Approximate values: calculated results with some random noise added.

For the top of the highest hop in which the guest moves of migration of the Ag(Ni)–Vac(Ni) pair in nickel silicide (NiSi2) (Fm-3m, no. 225, fluorite-type) (remark: In r2SCAN the search met a form with two or more host atoms on other elements' sites, 3.2 eV under the path's top), approximate DFT-r2SCAN yields about 3.6 eV.
In the case of β-Al0.5In0.5GaO3/β-Al1.5In0.5O3 on β-Al0.5In0.5GaO3(−201) (remark: this method failed a lab check: barrier for holes), the hole barrier from the first layer into the second from approximate dielectric-dependent hybrid+SOC is 0.62 eV.
Our approximate DFT-HSE06 estimate of the metastable transition level below conduction band (+6/+5) for the (La(Al)–C(O)) defect complex in α-Al2O3 (remark: C_O–La_Al(+6) may not be converged; the host may rearrange around C_O–La_Al(+6)) is 6.06 eV.
For the hole barrier from the lower sheet into the upper for ZrSeS on antimonene (remark: unreliable, as it has next to no gap; this method failed a lab check: barrier for holes), the approximate r2SCAN+rVV10 with HSE06 band edges value is about 1.33 eV.
Checked the approximate r2SCAN+rVV10 work of separation for Fm-3m Co(100) on Cmc21 SrBi2Ta2O9(100) (remark: this method failed a lab check: work of separation) and got about 1.55 J/m².
With exchange and correlation described by approximate DFT-HSE06, the transition level below conduction band (+2/+1) for Pt on Si's site next to Se on Si's site in diamond cubic Si (Fd-3m) is about 0.84 eV.
The shift of the band offsets (In0.25Ga0.75As less GaAs) that approximate DFT-HSE06 assigns to Sb in place of As at the interface of In0.25Ga0.75As on GaAs(001) (1.56×10¹⁴ per cm²) is about 0.00 eV.
The binding energy (positive if they attract) (Fermi level at the host's own trapped hole's level) that approximate DFT-HSE06 assigns to the (Y(Hf)–Ta(Hf)) defect complex in monoclinic HfO2 (remark: the host may rearrange around Y_Hf(+1)) is about -0.35 eV.
The approximate r2SCAN+rVV10 with HSE06 band edges prediction for the hole barrier from the lower sheet into the upper of a bilayer with LaOCl on top of BiITe (remark: this method failed a lab check: barrier for holes) is about 2.1 eV.
